Machine-learning estimates, not calculations

{"compound": "film of Nb₆C₅(11-1) on TiTc(100)", "method": "surrogate r²SCAN+rVV10", "ideal work of separation (W_sep) [J m-2]": 5.13}
{"compound": "R32 Ni3S2(10-11) on R-3m RbNdS2(10-11)", "method": "surrogate r²SCAN+rVV10", "remark": "this method failed a lab check: work of separation", "ideal work of separation (W_sep) [J m-2]": 0.52}